Surrogate-model predictions

crystal & space group & system & functional & result \\
\hline
alpha-quartz GeO$_2$ & P3$_1$21, no. 152 & nearest-neighbor $\mathrm{In_{Ge}}$–$\mathrm{V_{Ge}}$ pair & ML-estimated HSE & E$_{bind}$ for Fermi level at the host's own trapped hole's level (positive means attraction) 2.64 eV \\
h-BN & P6$_3$/mmc, no. 194 & nearest-neighbor $\mathrm{B_{N}}$–$\mathrm{Li_{i}}$ pair & ML-HSE & E$_{bind}$ for ($\mathrm{B_{N}}$–$\mathrm{Li_{i}}$)[+] formed from $\mathrm{B_{N}}$[0] + $\mathrm{Li_{i}}$[+] (positive means attraction) 0.31 eV \\
GaAs & - & nearest-neighbor $\mathrm{N_{As}}$–$\mathrm{Ti_{Ga}}$ pair & estimated HSE & E$_{bind}$ for neutral pair from neutral constituents (positive means attraction) 0.32 eV \\
tetragonal TiSrO$_3$ & - & nearest-neighbor $\mathrm{Ge_{Sr}}$–$\mathrm{Ta_{Ti}}$ pair & surrogate HSE & E$_{bind}$ for Fermi level at the host's own trapped hole's level (positive means attraction) 0.03 eV \\
rhombohedral AlLaO$_3$ & R$\bar{3}$c, no. 167 & nearest-neighbor $\mathrm{B_{La}}$–$\mathrm{Na_{Al}}$ pair & estimated HSE & E$_{bind}$ for E$_F$ at the CBM (positive means attraction) -0.04 eV \\
GaN & - & nearest-neighbor $\mathrm{Sn_{Ga}}$–$\mathrm{Li_{i}}$ pair & estimated HSE & E$_{bind}$ for ($\mathrm{Sn_{Ga}}$–$\mathrm{Li_{i}}$)[0] formed from $\mathrm{Sn_{Ga}}$[+] + $\mathrm{Li_{i}}$[+] + 2 e⁻ (positive means attraction) -0.13 eV \\
Ge & - & nearest-neighbor $\mathrm{Bi_{Ge}}$–$\mathrm{N_{i}}$ pair & ML-predicted HSE & E$_{bind}$ for E$_F$ at midgap (positive means attraction) 0.58 eV \\
theta-Al$_2$O$_3$ & C2/m, no. 12 & nearest-neighbor $\mathrm{F_{O}}$–$\mathrm{Be_{i}}$ pair & ML-predicted HSE & E$_{bind}$ for E$_F$ at the VBM (positive means attraction) -1.09 eV \\
Si & - & nearest-neighbor $\mathrm{Ge_{Si}}$–$\mathrm{Hf_{Si}}$ pair & ML-predicted HSE & E$_{bind}$ for ($\mathrm{Ge_{Si}}$–$\mathrm{Hf_{Si}}$)[0] formed from $\mathrm{Ge_{Si}}$[0] + $\mathrm{Hf_{Si}}$[0] (positive means attraction) 0.08 eV \\
cubic Y2O3 & Ia-3 & Si on O's site next to Ta on Y's site & surrogate HSE & E$_{bind}$ for ($\mathrm{Si_{O}}$–$\mathrm{Ta_{Y}}$)[−] formed from $\mathrm{Si_{O}}$[2−] + $\mathrm{Ta_{Y}}$[+] (positive means attraction) 1.95 eV \\
3C-SiC & F-43m & Be on C's site next to interstitial Co & surrogate HSE & E$_{bind}$ for E$_F$ at midgap (positive means attraction) 2.35 eV \\
β-Si$_3$N$_4$ & - & nearest-neighbor $\mathrm{Ge_{Si}}$–$\mathrm{Li_{Si}}$ pair & surrogate HSE & E$_{bind}$ for ($\mathrm{Ge_{Si}}$–$\mathrm{Li_{Si}}$)[3−] formed from $\mathrm{Ge_{Si}}$[0] + $\mathrm{Li_{Si}}$[3−] (positive means attraction) -0.01 eV \\